These calculated values have been blurred a little, so none is exact

When a F atom occupying a C site next to N in place of one C atom in 4H-SiC [P63mc] is calculated with approximate HSE06 (remark: F_C–N_C(+4) may not be converged), the transition level above valence band (+4/+2) is 0.36 eV. We ran approximate HSE06 on a complex of yttrium replacing an aluminum atom and a vacancy on the aluminum site in α-Al2O3 [R-3c] (remark: Y_Al–v_Al(+2) can rearrange into a lower defect; the host may rearrange around Y_Al–v_Al(+2); Y_Al–v_Al(+1) can rearrange into a lower defect; the host may rearrange around Y_Al–v_Al(+1); Y_Al–v_Al can rearrange into a lower defect) and found that its energy of the +2/+1 transition above the valence band top is 0.65 eV. When Ga on Zr's site next to Ge on Zr's site in monoclinic ZrO2 is calculated with approximate HSE06 (remark: the host may rearrange around Ga_Zr–Ge_Zr(+1); the host may rearrange around Ga_Zr–Ge_Zr(+2)), the +2/+1 level relative to the VBM is 0.52 eV. We ran approximate HSE06 on the S_O-W_Hf complex in monoclinic HfO2 (remark: some electrons of S_O–W_Hf(-3) may be the host's own; some electrons of S_O–W_Hf(-4) may be the host's own; a level of S_O–W_Hf may be missing) and found that its (-3/-4) level measured from the valence band maximum is 5.8 eV. We ran approximate HSE06 on one Sr atom in place of a host Hf atom immediately neighbouring a vacancy left by a missing O atom in Hf0.5Zr0.5O2 in hafnia's polar orthorhombic form, with Hf and Zr in alternate (001) planes and found that its ε(-2/-4) referenced to the valence band edge is 5.23 eV. We ran approximate HSE06 on a Si vacancy in silicon (remark: the host may rearrange around v_Si(-2)) and found that its transition level above valence band (-1/-2) is 0.87 eV.